These calculated values have been blurred a little, so none is exact.

For La at the Zr position adjacent to Nb at the Zr position in monoclinic ZrO$_{2}$ (P2$_{1}$/c, no. 14), we find the approximate hybrid DFT (HSE06) binding energy (positive if they attract) (between neutral defects) to be about 3.42 eV.
For Al for Ge in plane 3 (site 4, with 1 Ti, 1 Ge and 3 Si as neighbours) at a contact of amorphous Ti0.33(Si,Ge)0.67 on Si0.5Ge0.5, sample 4, the shift of the electron barrier at the approximate HSE06 (Ansatz, unrelaxed) level of theory is 0.62 eV.
The approximate r2SCAN with HSE06 band edges value of the hole barrier for the ScPt/diamond (110) contact (remark: this method failed its lab check) is about 0.8 eV.
With the approximate DFT (r2SCAN) functional, the migration barrier (in all three dimensions) for As migration by the interstitial mechanism in Al2O3 (R-3c, corundum, charge +5) (remark: r2SCAN's barrier changed by +0.56 eV from the smaller supercell to the larger, so it may not be converged in the cell's size) works out to about 4.1 eV.
Estimated binding energy (positive if they attract) (between neutral defects) for Al at the B position adjacent to a vacancy on the B sublattice in h-BN (P6$_{3}$/mmc, no. 194) (remark: Al_B–v_B(0) has rearranged away from the named sites; v_B can rearrange into a lower defect) (approximate hybrid DFT (HSE06)): 2.2 eV.
For Hf at the Si position adjacent to a vacancy on the O sublattice in quartz (SiO$_{2}$) (P3$_{2}$21, no. 154), approximate PBE0 gives the transition level above valence band (0/-1) as about 7.58 eV.
The transition level above valence band (-2/-3) obtained with approximate PBE0 for C at the Al position adjacent to Zn at the Al position in alpha-Al$_{2}$O$_{3}$ (R-3c, no. 167) (remark: C_Al–Zn_Al(-3) has rearranged away from the named sites; the host may rearrange around C_Al–Zn_Al(-3)) is about 6.4 eV.
With the approximate r2SCAN+rVV10 with HSE06 band edges functional, the hole barrier from the lower sheet into the upper for monolayer LaOCl stacked on monolayer ZrSe$_{2}$ (remark: this method failed a lab check: barrier for holes) works out to about 1.78 eV.
With approximate HSE06+SOC, the hole barrier from the first layer into the second for the junction between CdS$_{0.5625}$Te$_{0.4375}$ and CdSe$_{0.8125}$Te$_{0.1875}$ (substrate: GaSb(110)) is 0.19 eV.
Next is diffusion of interstitial Al in SiC (F-43m, no. 216, 3C, 3+ charge state), where approximate DFT (r2SCAN) puts the migration barrier (in all three dimensions) at about 3.22 eV.
As for C at the O position adjacent to C at the O position in cubic In$_{2}$O$_{3}$ (remark: C_O–C_O(+8) is lower with its parts further apart; C_O–C_O(+8) may not be converged; a level of C_O–C_O may be missing), the metastable transition level above valence band (+8/+7) with approximate hybrid DFT (HSE06) comes out at about 0.25 eV.
Based on approximate DFT (r2SCAN), the migration barrier (within the (0 0 1) plane) for F migration by the interstitial mechanism in BeO (P63mc, wurtzite, charge -1) is estimated at 0.16 eV.
For a system consisting of GeSe (100) on a Bi$_{2}$Te$_{3}$ (0001) substrate, the approximate r2SCAN+rVV10 work of separation is 0.47 J/m².
Within the approximate PBE0 approximation, the binding energy (positive if they attract) (Mg_Ga(-1) + Mg_Ga(0) → Mg_Ga–Mg_Ga(-1)) for Mg at the Ga position adjacent to Mg at the Ga position in monoclinic Ga$_{2}$O$_{3}$ takes the value 0.3 eV.
